Learned estimates of DFT results (not first-principles results).

Rb6H5Cl (space group C2/m) | ML-r²SCAN+rVV10 shifted to the HSE06 gap | refractive index n (λ → ∞): 1.589
monoclinic Mg2SnNb2O8 (space group C2/c) | ML-r²SCAN shifted to the HSE06 gap | refractive index n (λ → ∞): 2.21
SrCaBi2S3O2 (space group C2/m) | ML-r²SCAN shifted to the HSE06 gap | refractive index n (λ → ∞): 2.78
Li2ZnI3Br (space group C2/m) | ML-r²SCAN+rVV10 shifted to the HSE06 gap | refractive index n (λ → ∞): 1.95
monoclinic K2TiCl4Br2 (space group C2/m) | ML-r²SCAN+rVV10 shifted to the HSE06 gap | refractive index n (λ → ∞): 1.95
tetragonal Cs2CdAt2Cl2 (space group I4/mmm) | ML-r²SCAN+rVV10 shifted to the HSE06 gap | refractive index n (λ → ∞): 1.94
triclinic NbSeO4 (space group P-1) | ML-r²SCAN+rVV10 shifted to the HSE06 gap | refractive index n (λ → ∞): 2.16
orthorhombic Sm2ThS5 (space group Pnma) | ML-r²SCAN shifted to the HSE06 gap | refractive index n (λ → ∞): 2.66